Estimated by a model fitted to DFT

* zinc-blende ZnS, interstitially diffusing Cu carrying total charge 0: surrogate HSE06 activation energy for migration 0.42 eV
* zinc-blende GaAs in F-43m, Si_As substitution next to interstitial chromium: ML-predicted HSE06 E_B (neutral) 1.57 eV